Machine-learning estimates for possibly hypothetical materials:

crystal & functional & density [g/cm³] \\
\hline
a-Si₂₇.₅Al₅.₃Sc₄.₉O₄₆.₁N₁₆.₂ & an ML model of a learned potential & 2.70 \\
melt-quenched amorphous Se0.66As0.19Ge0.15 & an ML model of a learned potential & 4.05 \\
melt-quenched amorphous lanthanum silicon aluminum oxynitride (La0.51Si0.36Al0.13O1.201N0.319) & an ML model of a learned potential & 4.87 \\
melt-quenched amorphous Te0.76As0.13Ga0.11 & an ML model of a learned potential & 5.52 \\
melt-quenched amorphous gallium-selenium (20 at.% Ga and 80 at.% Se) & an ML model of a learned potential & 4.34 \\
melt-quenched amorphous Te0.52As0.39S0.05Si0.04 & an ML model of a learned potential & 5.09 \\
amorphous La43Si34Al12Ta11 oxide & an ML model of a learned potential & 4.99 \\
melt-quenched amorphous yttrium silicon aluminum oxynitride (Y0.52Si0.28Al0.2O1.133N0.338) & an ML model of a learned potential & 4.21 \\